Surrogate-model predictions

zinc-blende ZnS (F-43m), Sb on Zn's site next to interstitial H; ML-estimated HSE06; binding energy of the complex (positive means attraction) for Sb_Zn^{+} + H_i^{-} ⇌ (Sb_Zn–H_i)^{0}: 1.17 eV
HfO2 (Pca21), F on O's site next to interstitial N; ML-HSE06; binding energy of the complex (positive means attraction) for F_O^{+} + N_i^{3+} ⇌ (F_O–N_i)^{4+}: -0.21 eV
ordered zinc blende In0.5Ga0.5As, F–vacancy pair moving on the As sublattice, +1 charge state; estimated HSE06; migration barrier: 2.45 eV
4H-SiC (P63mc), In on C's site next to P on C's site; ML-estimated HSE06; binding energy of the complex (positive means attraction) for In_C^{0} + P_C^{+} ⇌ (In_C–P_C)^{+}: 0.06 eV
α-quartz SiO2, Ag_Si–Ca_Si; ML-HSE06; binding energy of the complex (positive means attraction) for Ag_Si^{-} + Ca_Si^{0} ⇌ (Ag_Si–Ca_Si)^{-}: 2.71 eV
bixbyite Sc2O3, interstitial I diffusion, -1 charge state; estimated r2SCAN; migration barrier: 1.74 eV
zinc-blende CdTe (F-43m), C on Te's site next to Si on Te's site; estimated HSE06 (remark: shallow levels aren't counted); transition level ε(0/2+) measured from the VBM: 0.08 eV
zinc blende InP, Ag_In–K_i; surrogate HSE06 (remark: shallow levels aren't counted); transition level ε(-/0) measured from the VBM: 0.21 eV
2H-MoS2 (P63/mmc), Ca on Mo's site next to N on S's site; surrogate HSE06; binding energy of the complex (positive means attraction) for Ca_Mo^{-} + N_S^{0} ⇌ (Ca_Mo–N_S)^{-}: 0.86 eV
BAs (F-43m), N migration by the interstitial mechanism, zinc-blende, charge +3; ML-estimated r2SCAN; migration barrier: 1.73 eV
monoclinic Ga2O3, Al_Ga–B_Ga; estimated HSE06 (remark: shallow levels aren't counted); transition level ε(0/+) measured from the VBM: 0.62 eV
α-Al2O3 (R-3c), Zn on Al's site next to interstitial Co; ML-estimated HSE06 (remark: shallow levels aren't counted); transition level ε(2-/-) measured down from the CBM: 0.6 eV
ordered Hf0.5Zr0.5O2 (#7), Be_Zr–Lu_Zr, ordered alloy structure; surrogate HSE06; binding energy of the complex (positive means attraction) for Be_Zr^{+} + Lu_Zr^{-} ⇌ (Be_Zr–Lu_Zr)^{0}: 1.03 eV
ceria (CeO2) (Fm-3m), Si on Ce's site next to interstitial vanadium (V, which isn't a vacancy); ML-estimated HSE06 (remark: shallow levels aren't counted); transition level ε(2+/3+) measured down from the CBM: 0.98 eV
2H-WS2, Cl_S–Sc_W; ML-HSE06; binding energy of the complex (positive means attraction) for Cl_S^{+} + Sc_W^{-} ⇌ (Cl_S–Sc_W)^{0}: 1.11 eV
diamond cubic Si, Cr_i–Si_i; ML-predicted HSE06; binding energy of the complex (positive means attraction) for EF at midgap: 1.54 eV
zinc blende Si0.5Ge0.5, Va_Si–Cu_i, ordered alloy structure; surrogate HSE06; binding energy of the complex (positive means attraction) for Va_Si^{3-} + Cu_i^{+} ⇌ (Va_Si–Cu_i)^{2-}: 1.99 eV
2H-WSe2 (P63/mmc), Cd on W's site next to Nb on W's site; estimated HSE06 (remark: shallow levels aren't counted); transition level ε(-/0) measured from the VBM: 0.23 eV
diamond-cubic Ge (Fd-3m), Sn on Ge's site next to interstitial Mn; estimated HSE06; binding energy of the complex (positive means attraction) for neutral defects: 0.07 eV
diamond-cubic C, interstitial Fe diffusion, neutral; surrogate HSE06; migration barrier: 1.92 eV
rutile SnO2 (#136), In_Sn–Fe_i; estimated HSE06; binding energy of the complex (positive means attraction) for In_Sn^{-} + Fe_i^{2+} ⇌ (In_Sn–Fe_i)^{+}: 1.22 eV
A-type La2O3, C_O–Si_La; ML-estimated HSE06; binding energy of the complex (positive means attraction) for C_O^{4+} + Si_La^{+} ⇌ (C_O–Si_La)^{5+}: 1.66 eV
InGaZnO4 (#10), Ti_Ga–O_i, ordered alloy structure; estimated HSE06; binding energy of the complex (positive means attraction) for neutral defects: 0.61 eV
monoclinic ZrO2 (P21/c), Cl on O's site next to S on O's site; ML-predicted HSE06; binding energy of the complex (positive means attraction) for Cl_O^{0} + S_O^{0} ⇌ (Cl_O–S_O)^{0}: 0.38 eV
beta-Si3N4, Br_N–Va_Si; surrogate HSE06; binding energy of the complex (positive means attraction) for Br_N^{2+} + Va_Si^{-} ⇌ (Br_N–Va_Si)^{+}: 4.99 eV
zinc blende ZnSe, Y_Zn–Y_Zn; ML-HSE06 (remark: shallow levels aren't counted); transition level ε(+/2+) measured from the VBM: 2.3 eV
CaF2 (#225), Al_Ca–Sc_Ca; ML-predicted HSE06 (remark: shallow levels aren't counted); transition level ε(+/2+) measured from the VBM: 7.62 eV
tetragonal SrTiO3, interstitial N diffusion, -3 charge state; estimated r2SCAN; migration barrier: 1.6 eV
zinc blende GaAs, O_As–Co_i; ML-HSE06 (remark: shallow levels aren't counted); transition level ε(0/2+) measured from the VBM: 0.44 eV
zinc blende AlAs, interstitial Ba diffusion, +2 charge state; surrogate r2SCAN; migration barrier: 1.32 eV
zinc blende GaSb (#216), Ge_Ga–Fe_i; ML-estimated HSE06; binding energy of the complex (positive means attraction) for Ge_Ga^{+} + Fe_i^{+} ⇌ (Ge_Ga–Fe_i)^{2+}: -0.24 eV
2H-AlN, Ta_Al–Cr_i; ML-predicted HSE06; binding energy of the complex (positive means attraction) for neutral defects: 1.45 eV